A fitted model's guesses for materials that may not exist:

| Formula | Symmetry | Theory | Speed of sound (longitudinal) [km s⁻¹] |
|---|---|---|---|
| Ta-Nb-Co compound Ta3Nb2Co | P-3m1 | ML-r2SCAN | 4.7 |
| Li12Ge2Bi3Br19 | Pmmm | ML-r2SCAN | 3.0 |